{"formula": "RuFeCs4O6", "sg": "C2", "xc": "ML-r²SCAN+U", "predicted band gap [eV]": 0.99}
{"formula": "Ta3Te4", "sg": "P63/m", "case": "(10-10) surface", "xc": "ML-DFT-r2SCAN", "surface energy [J/m²]": 0.51}